These calculated values have been blurred a little, so none is exact

| Crystal | Symmetry | System | Functional | Remark | Thermodynamic +3/+1 level above the valence band [eV] |
|---|---|---|---|---|---|
| HfZrO4 | Pc | extra O atom between lattice sites and Ta substituting for Hf side by side, an ordered alloy | approximate HSE06 | the host may rearrange around Ta_Hf–O_i(+3) | 0.84 |